Surrogate-model predictions

Task: estimate the estimated HSE06 result for a Ta_Zn substitution beside germanium replacing a gallium atom in crystalline InGaZnO4, with Ga and Zn ordered in rows.
Answer: binding energy of the complex formed via Ge_Ga(+1) + Ta_Zn(+3) → Ge_Ga–Ta_Zn(+4) -0.84 eV

Q: What does ML-estimated r2SCAN give for interstitial Ge atoms [+4] in ZnS (zinc-blende)?
A: The migration barrier is 1.87 eV.